Machine-learning estimates, not calculations

P42/mnm MgF2(100) on R-3m CdCN2(01-12) was studied in ML-predicted r²SCAN+rVV10, where its work of separation equals 0.5 J/m².

I4/mmm HfH2(112) on Pbam PbZrO3(100) was studied in ML-predicted r²SCAN+rVV10 (remark: this method failed a lab check: work of separation), where its work of separation equals 1.3 J/m².

P42/mnm CrO2(101) on Pnma PdSi(011) was studied in ML-predicted r²SCAN+rVV10, where its work of separation equals 2.3 J/m².

HfZrO₄(001) (P2₁) [ferroelectric hafnia (100)] covered by TmAu(100) (Pm-3m) was studied in ML-predicted r²SCAN+rVV10 (remark: this method failed a lab check: work of separation), where its work of separation equals 2.7 J/m².

ZnCl₂(100) (Pna2₁) covered by Ag(100) (Fm-3m) was studied in ML-predicted r²SCAN+rVV10 (remark: this method failed a lab check: work of separation), where its work of separation equals 0.8 J/m².

Within ML-predicted r²SCAN+rVV10, Cs₂O(0001) (R-3m) covered by RbI(110) (Fm-3m) is found to have a work of separation of 0.2 J/m².

Within ML-predicted r²SCAN+rVV10, Co₂MnGa(110) (Fm-3m) covered by TaB(010) (Cmcm) is found to have a work of separation of 5 J/m².

In₄Se₃(010) (Pnnm) covered by ScGe(001) (Cmcm) was studied in ML-predicted r²SCAN+rVV10 (remark: this method failed a lab check: work of separation), where its work of separation equals 0.6 J/m².